Values estimated by a neural network for known or invented materials.

Q: What does ML-r2SCAN give for Gd2InSn [P4/mmm]?
A: The ωp is 3.89 eV.